# Approximate values from a learned model for materials that may not exist (not simulated directly)

We ran ML-r2SCAN+rVV10 on In2AlAg in R-3m and found that its absorption cross section per unit volume of a small sphere in water from 400 to 700 nm is 6.46 μm²/μm³.

We ran ML-r2SCAN meta-GGA on CdRbGePoP in P1, no. 1 and found that its magnetic moment per atom is 0.000 μ_B/atom.